A fitted model's guesses for real and hypothetical materials:

a-La₀.₇₇B₀.₂₃O₀.₃₅₈N₀.₇₆₁ by ML-r2SCAN+rVV10 (remark: a learned potential made the glass) → Young's modulus 67 GPa
a-Si₅₇H₃₀W₁₃ (mass density 2.651 g cm⁻³) by ML-r2SCAN+rVV10 (remark: a learned potential made the glass) → Young's modulus 153 GPa
amorphous 62.9SiO₂–14.3Li₂O–22.9ZrO₂ (mol%) by ML-r2SCAN+rVV10 (remark: a learned potential made the glass) → Young's modulus 76 GPa
amorphous Zr62Pb26Cu12 oxynitride with 16% N by ML-r2SCAN+rVV10 (remark: a learned potential made the glass) → Young's modulus 91 GPa
amorphous 70.9Ga₂O₃–23.9SnO₂–5.1HfO₂ (mol%) by ML-r2SCAN+rVV10 (remark: a learned potential made the glass) → Young's modulus 126 GPa
amorphous 60.7In₂O₃–17.9Ga₂O₃–21.4SiO₂ (mol%) by ML-r2SCAN+rVV10 (remark: a learned potential made the glass) → Young's modulus 103 GPa
a-As₅₃Se₄₇ by ML-r2SCAN+rVV10 (remark: a learned potential made the glass) → Young's modulus 16.3 GPa
amorphous Co₆₄B₃₆ alloy by ML-r2SCAN (remark: a learned potential made the glass; the modulus is about 15% above a fully relaxed glass's) → Young's modulus 217 GPa